Surrogate-model predictions for known or invented materials.

Compound & Symmetry & Method & Remark & Result \\
\hline
largely disordered Ba$_3$La deposited on ZrO$_2$ & - & ML-r²SCAN & a learned potential made the glass & work per unit area to separate the interface without relaxation 3.6 J/m^2 \\
amorphous antimony-selenium-sulfur (32 at.% Sb, 53 at.% Se and 15 at.% S) & - & an ML model of a learned potential & - & density 4.9 g/cc \\
Cu$_4$MgPt & C2/c & ML-HSE06 & - & estimated band gap 0.0 eV \\
amorphous Nb-doped La$_2$O$_3$ (9 cation % Nb) & - & ML-r²SCAN & a learned potential made the glass & DC dielectric constant 27 \\